Estimates, from a fitted model

For each compound: ML-estimated C_11 [GPa]; ML-estimated volume per atom [Å³]
Y13Sc 74 32.6
FeNi₀.₀₆Pd₂.₉₄ (Pm3̄m) 214 14.14
Ca₂Ni₁₅.₂Ti₁.₈ 213 13.04
LiNb₀.₄Ta₀.₆O₃ 213 10.55
Sm0.5Ho1.5Ti2O7 329 11.90
CrPtRu 412 13.73
SrMnS₂ 85 23.4
GaMoTe₂PO₁₁ 95 13.38
Zn₂.₄₃Mg₀.₄₇Sr₀.₁₂Al₁.₉₈Si₂.₁₈Sn₀.₈₂O₁₂ 227 10.57
GdTlSi₂Ir₂ 221 18.12
BaGa₂Se₂ 83 27.0
AlIn₂As₃ 99 25.9
Cu₃Sb₇ (Im3̄m) 107 23.7
Co₀.₉₂Pt₁.₀₈ 369 13.40
Co₂DyAl 179 15.75
Sr₀.₉₇Ba₀.₀₃MnO₃ 222 11.69
TmCr₃Si₃C 308 13.14
Sn₀.₉₇₂Au₀.₀₂₈ 73 27.4
NbPt 459 15.90
Cr3Te 163 15.03
Ca(BrO3)2 61 15.42
Ni54Mn23Se23 150 13.84
KCl₀.₇₆Br₀.₂₄ 39.2 32.3
Y₂IrGe₈ 171 19.24
Al3Ti5 200 16.79
MgBrF 99 18.67
Sn₀.₅In₀.₅ 56 27.0
Co₂Te₀.₁Pt₀.₉ 285 12.81
RbSbCl6 14.8 29.5
Nb₀.₅Ge₀.₅ 303 16.62
Cu0.9977Ti0.0023 168 11.75
EuW₃Se₇ 131 22.2